Machine-learning estimates, not calculations

- B2 TiRe (110)/orthorhombic perovskite NaMgF3 (010) junction: ML-r²SCAN+rVV10 (remark: this method failed a lab check: work of separation) work of separation 0.87 J/m²
- fcc Cu (110)/orthorhombic Nb2C (201) junction: ML-r²SCAN+rVV10 work of separation 3.67 J/m²